Machine-learned estimates follow: all values approximate what the named method would give, and none is a calculation or measurement. Some random noise has been added.

If ML-predicted HSE06 is used for a single O interstitial and the Ti_i defect on neighbouring sites in Si, the resulting neutral-pair binding energy is 1.0 eV.
Property: binding energy (separated minus paired, all defects neutral); system: Se substituting for Si and an extra vanadium atom between lattice sites on neighbouring sites in SiGe, ordered as zinc blende (the real alloy is random); ML-predicted HSE06 value: 0.8 eV.
The ML-predicted HSE06 number for the incremental binding energy (separate cluster and interstitial minus the combined complex, all neutral) of Si containing one S atom in an interstitial position attached to a single As2V defect is 3.6 eV.
If ML-predicted HSE06 is used for the Nb_i defect as a nearest neighbour of F at an interstitial site in Si (Fd-3m), the resulting pair binding strength (energy by which the neutral pair lies below its separate neutral constituents) is 1.0 eV.
Evaluating the association energy (energy released on pairing, with all species neutral) for silicon with one B atom in place of a host Si atom sitting right next to S substituting for Si with ML-predicted HSE06 gives 1.4 eV.
The ML-predicted HSE06 functional places the complex binding energy (sum of the two neutral formation energies minus that of the neutral pair) for a complex of one Hf atom in an interstitial position and one Ba atom in place of a host Si atom at nearest-neighbour separation in SiGe at about 2.9 eV.
Entry for Ge containing a single vacancy and substitutional Be as nearest neighbours: ML-predicted HSE06 binding energy (energy released when two neutral defects form a neutral pair) = 0.44 eV.
ML-predicted HSE06 pair binding energy (energy of the isolated neutral defects minus that of the neutral pair) for Ge (Fd-3m) with B at a site normally held by Ge sitting right next to an interstitial F atom: 0.6 eV.
Density functional theory with ML-predicted HSE06 puts the neutral complex binding energy for the Sn_Si substitutional defect with Mg on the Si sublattice as its nearest neighbour in SiGe at 0.18 eV.
The ML-predicted HSE06 result for the association energy (energy released on pairing, with all species neutral) of a defect pair in SiGe, ordered as zinc blende (the real alloy is random) with Fe occupying one Ge site next to a single Nb interstitial is 2.2 eV.
Note on the nearest-neighbour configuration of a substitutional Y atom and interstitial Hf in Ge (Fd-3m): binding energy (cost of moving the two defects far apart, all species neutral) with ML-predicted HSE06 is about 2.37 eV.
What does ML-predicted HSE06 give for the neutral-pair binding energy of the first-neighbour pair formed by interstitial Au and the O_i defect in Ge (Fd-3m)? 1.0 eV.
The predicted defect-pair binding energy for a pair of adjacent defects in SiGe (F-43m) comprising the Au-on-Si substitution and Pd at a site normally held by Ge (remark: all defects neutral), using ML-predicted HSE06, is about 0.6 eV.
The entry for an interstitial Al atom in the first coordination shell of Ru occupying one Si site in SiGe, ordered as zinc blende (the real alloy is random) records the ML-predicted HSE06 pairing energy (isolated neutral defects minus neutral pair, positive if bound) as about 2.82 eV.
Next is the vacancy-dopant cluster Te2S2V in Si (remark: all defects neutral), where ML-predicted HSE06 puts the cumulative binding energy at 11.3 eV.
We consider Ti occupying one Si site as a nearest neighbour of the Fe_Si substitutional defect in Si (Fd-3m), for which the ML-predicted HSE06 neutral-state binding energy is 1.4 eV.
ML-predicted HSE06 predicts the defect-defect binding energy for Li on the Si sublattice as a nearest neighbour of one In atom in place of a host Si atom in SiGe (remark: all defects neutral) to be about 0.6 eV.
